A fitted model's guesses (not calculations):

According to ML-r2SCAN, orthorhombic ZrAlAs2 (space group Ibam) has an isochoric specific heat at 298 K of 0.34 J/(g K).